A machine-learned model estimated all of the following values to approximate the stated functional; they are not calculations or measurements. Some random noise has been added.

The ML-r²SCAN prediction for the work of separation (relaxed, with the impurity staying on whichever surface gives the lower energy) of a layer of Ag(111) on a substrate of NiSi2(111) (fluorite structure) with carbon at an areal density of 4.0 nm^-2 sandwiched between them (remark: not checked against measurements) is about 1.3 J m⁻².
Question: For RhSi(001) (FeSi structure) covered first with 0.33 ML of carbon and then with W(110) (remark: not checked against measurements), what is the impurity-modified work of separation in ML-r²SCAN? Answer: 2.7 J m⁻².
For Cr(110) in contact with Zr-ended SrZrO3(101) (orthorhombic perovskite structure) across an interface containing 1.0e15 oxygen atoms per square centimetre (remark: this method failed a lab check: a work of adhesion's change between two substrates), the impurity-modified work of separation expected from ML-r²SCAN+rVV10 is about 1.00 J m⁻².
For the relaxed work of separation (impurity left on the energetically preferred surface) of the Pd(111)/SiO2(101) (α-cristobalite structure) stack with fluorine at an areal density of 12.2 nm^-2 between the layers (remark: this method failed a lab check: a work of adhesion's change between two substrates), ML-r²SCAN+rVV10 yields 1.2 J m⁻².
We consider an overlayer of NiAl(110) on Li2O(110) (antifluorite structure) with fluorine at a dose of 1.4e15 cm^-2 at the buried interface (remark: not checked against measurements), for which the ML-r²SCAN film-substrate work of separation (including relaxation, with the impurity remaining on the surface where it is more stable) is 1.1 J m⁻².
Note on the Co(0001)-on-ZrO2(001) (baddeleyite structure) interface carrying hydrogen impurities at 3.7e14 cm⁻² (remark: this method failed a lab check: a work of adhesion's change between two substrates): relaxed work of adhesion with ML-r²SCAN+rVV10 is 1.3 J m⁻².
With exchange and correlation described by ML-r²SCAN, the relaxed work of separation for a film of Sb(0001) on TaN-ended Ta2N(-12-11) (ε-Fe2N structure) with 2.00 ML of fluorine at the interface (remark: not checked against measurements) is 0.1 J m⁻².
Method: ML-r²SCAN; property: relaxed interfacial work of separation; structure: the Al(001)/TiSi2(001) (C49 structure) stack with 4.2 atoms/nm² of chlorine between the layers (remark: not checked against measurements); value: 0.7 J m⁻².
ML-r²SCAN+rVV10 | Co(0001) bonded to TaN-ended Ta2N(-12-11) (ε-Fe2N structure) with zirconium at 6.9 atoms per nm² in between (remark: this method has passed no lab check, and failed one on pairs that react) | relaxed separation work (lower of the values for leaving the impurity on the film or on the substrate) | 3.1 J m⁻²
System: a layer of Pt(111) on a substrate of Nb2O5(111) (B-type pentoxide structure) with titanium at 3.0 atoms per nm² sandwiched between them (remark: not checked against measurements); functional: ML-r²SCAN; film-substrate work of separation (including relaxation, with the impurity remaining on the surface where it is more stable): 1.8 J m⁻².
Q: What is the ML-r²SCAN+rVV10 film-substrate work of separation (including relaxation, with the impurity remaining on the surface where it is more stable) for Mo(110) on ZrO2(210) (polar orthorhombic hafnia structure) with 7.8 atoms/nm² of hydrogen between them (remark: this method failed a lab check: a work of adhesion's change between two substrates)? A: 1.2 J m⁻².
For the Rh(111)/HfO2(001) (tetragonal zirconia structure) stack with an amount of aluminum equivalent to 0.58 ML between the layers (remark: this method failed a lab check: a work of adhesion's change between two substrates), ML-r²SCAN+rVV10 gives the separation energy per unit area (after relaxation, impurity kept on the side that minimizes the energy) as 2.04 J m⁻².
Note on the Pb(001)/Y2SiO5(001) (X2 oxyorthosilicate structure) junction incorporating fluorine at 4.1 atoms per nm² (remark: this method failed a lab check: a work of adhesion's change between two substrates): work of separation (relaxed, with the impurity staying on whichever surface gives the lower energy) with ML-r²SCAN+rVV10 is 1.27 J m⁻².
As for Cu(001) on MgF2(110) (rutile structure) with 5.1e14 atoms/cm² of sulfur trapped beneath the film (remark: not checked against measurements), the relaxed separation energy per unit area with ML-r²SCAN comes out at about 0.13 J m⁻².
Applied to Cu(111) on ZnTiO3(0001) (ilmenite structure) with nitrogen at an areal density of 10.5 nm^-2 where the two meet (remark: this method failed a lab check: a work of adhesion's change between two substrates), ML-r²SCAN+rVV10 gives the work of separation after relaxation as 0.4 J m⁻².
When Ag(111) bonded to B-ended HfB2(0001) (aluminium diboride structure) with 5.0 atoms/nm² of hydrogen in between (remark: this method has passed no lab check, and failed one on pairs that react) is treated with ML-r²SCAN+rVV10, the interfacial work of separation is about 2.3 J m⁻².
The relaxed work of separation for Re(0001) on ZrO2(-111) (baddeleyite structure) with carbon impurities at 4.5e14 cm⁻² trapped beneath the film (remark: not checked against measurements), according to ML-r²SCAN, is 0.9 J m⁻².
